# Predictions of a model fitted to DFT for materials that may not exist

With ML-r²SCAN, we obtain for Ta4NiAl (space group P-31c) an average volume per atom of 16.3 Å³ per atom. Calculations on ScGa2Sn10 (space group Cmcm) with ML-r²SCAN yield a width of the photon-energy range with hyperbolic dispersion of 0.000 eV. With ML-r²SCAN+rVV10, we obtain for Be4Al2Zn3GeTe6Se6 (space group P3) an E_CB2 − E_CB1 of 0.97 eV. With ML-r²SCAN, we obtain for Y2Zn27Ir3 (space group R-3m) a localized surface plasmon resonance quality factor −ε1/ε2 at 633 nm of 0.33. Calculations on RaY4Ti4O15 (space group P-1) with ML-r²SCAN, of the electrons alone, at long wavelengths yield a refractive index anisotropy (Δn) of 0.103. Calculations on CoCr3Pd8 (space group P3m1) with ML-r²SCAN yield a resistivity × MFP, worst axis of 24.4 ×10⁻¹⁶ Ω m². With ML-r²SCAN with spin–orbit coupling, we obtain for Rb2NaYH6 (space group P-3m1) a SOC-induced conduction-band spin splitting of 0.0 meV. With ML-r²SCAN, we obtain for AgAl3Zn (space group C2/m) an absorptive part ε2 of the interband dielectric function averaged from 800 to 2500 nm of 77.5.